Machine-learning estimates for real and hypothetical materials (not first-principles results):

- Ir (111) in contact with Ni2Si (101): ML-r2SCAN+rVV10 (remark: this method failed a lab check) reversible work per unit area to separate the interface into two free surfaces 4.51 J m⁻²